# Neural-network predictions for materials that may not exist (not calculations)

ML-DFT (PBEsol) run on NbRbO2F2 (100) (Pc, monoclinic) finished: ionization potential = 4.49 eV
ML-r²SCAN+rVV10 with HSE06 band edges run on Ta(110) on BaSO4(100) (baryte structure) finished: electron barrier = 2.74 eV
ML-r2SCAN meta-GGA run on crystalline Ti3LuN4/ZrO2 interface, with 2 interfacial O atoms per nm² (remark: a learned potential made the glass) finished: unrelaxed work of separation = 3.83 J/m²
ML-r²SCAN+rVV10 run on C12H16OSi (P21), (031) surface finished: ionization potential = 5.09 eV